Estimates, from a fitted model

# ML-estimated bandgap [eV]; ML-estimated thermal conductivity [W/m·K]; ML-estimated formation energy [eV/atom]; ML-estimated shear modulus G [GPa]
LiLa2NbO6 | 4.0 2.20 -3.34 55
Na6Sn2Te7 | 1.2 0.67 -0.74 6.8
Al0.96Ga0.04N | 5.9 49.1 -1.61 129
Cu2CdSnS1.18Se2.82 | 1.1 2.00 -0.46 21.3
CsMgRhF6 | 3.2 1.57 -2.80 27.5
ErTe2BiO9 (Pnma, no. 62) | 3.1 1.56 -1.76 54
CuO3 | 1.7 8.4 -0.17 25.3
KTaMoO6 | 3.3 2.00 -2.50 36.8
Rb5MgW2Br12Cl3 | 1.4 0.61 -1.49 7.4
Cs2DyAg3Te4 | 1.5 0.392 -0.93 12.9
IMoNa3O4 (P4/nmm, no. 129) | 4.1 1.56 -2.00 14.5
CoO0.96F0.04 | 3.1 9.7 -1.33 66
YBrCl | 1.5 1.55 -2.16 12.6
K0.4Rb1.6Ga3CuSe6 | 1.8 0.76 -0.96 15.6
Rb0.75Fe0.25CuZrS3 | 1.1 1.07 -1.37 25.7
NaHg2IS2 | 2.4 0.397 -0.58 10.3